| crystal | theory | remark | work of separation [J m-2] |
|---|---|---|---|
| Fd-3m Bi2Ir2O7(111) on I4/mmm In(110), fit 3 | ML-r²SCAN+rVV10 | this method failed a lab check | 1.72 |
| P63/mmc Ti2AlN(0001) on P42/mnm TiO2(100) | ML-r²SCAN+rVV10 | this method failed a lab check | 3.38 |
| Pm-3m TmTl(110) on I-42d CuInSe2(101) | ML-r²SCAN+rVV10 | this method failed a lab check | 1.62 |
| cubic NbRuSb(110)/half-Heusler VFeSb(100) junction | ML-r²SCAN+rVV10 | this method failed a lab check | 3.30 |